1. NaBa3PSe3Br4 in P63: ML-r²SCAN+rVV10 enthalpy of formation -1.87 eV per atom
2. LaY4Te5 in Immm: ML-r²SCAN+rVV10 enthalpy of formation -1.61 eV per atom
3. Ga20Sb9P6Se5 in R-3m: ML-PBEsol enthalpy of formation -0.24 eV per atom
4. CrRh2S4 in P4122: ML-r²SCAN enthalpy of formation -0.71 eV per atom
5. BaZnSbF7 in P-1: ML-r²SCAN enthalpy of formation -3.03 eV per atom
6. Na2GeO3 in P212121: ML-r²SCANh enthalpy of formation -1.93 eV per atom
7. ordered ZrTe1.5S0.5 in Pm: ML-r²SCAN+rVV10 enthalpy of formation -1.23 eV per atom
8. Ca3Y2Ga9IrPd7 in I4mm: ML-r²SCAN enthalpy of formation -0.77 eV per atom
9. AlRe3N6 in P63/mcm: ML-r²SCAN enthalpy of formation -0.38 eV per atom
10. scheelite-type LiYMo2O8 in I-4: ML-HSE06 enthalpy of formation -2.45 eV per atom
11. CaIn4Sb2Ir6 in Immm: ML-r²SCAN enthalpy of formation -0.32 eV per atom
12. RbMg7Hf8F48 in P-1: ML-PBE0 enthalpy of formation -3.78 eV per atom
13. AgGa15Bi8P8 in C2: ML-r²SCAN+rVV10 enthalpy of formation -0.13 eV per atom
14. Tl2HgGeS4 in I-42m: ML-r²SCAN+rVV10 enthalpy of formation -0.44 eV per atom
15. Au4Be6Sb11 in R3: ML-HSE06 enthalpy of formation -0.03 eV per atom
16. SrRu3O9 in P21/m: ML-r²SCAN enthalpy of formation -1.36 eV per atom
17. W2Fe3Ir in R-3m: ML-r²SCAN enthalpy of formation 0.04 eV per atom
18. Li7Ti2B3O12 in I-4: ML-B3LYP enthalpy of formation -2.67 eV per atom
19. Y2ScAu2 in P4/mbm: ML-r²SCAN enthalpy of formation -0.73 eV per atom
20. TeAuAl in P-6m2: ML-r²SCAN enthalpy of formation -0.24 eV per atom
21. Cs3Li3Ti2RuCl18 in R3c: ML-r²SCAN+U+rVV10 enthalpy of formation -1.80 eV per atom
22. InZnF5 in C2/c: ML-r²SCAN enthalpy of formation -2.68 eV per atom
23. Pd2Ir7 in P-31m: ML-r²SCAN enthalpy of formation 0.07 eV per atom
24. La3PdGa3 in C2/m: ML-r²SCAN enthalpy of formation -0.74 eV per atom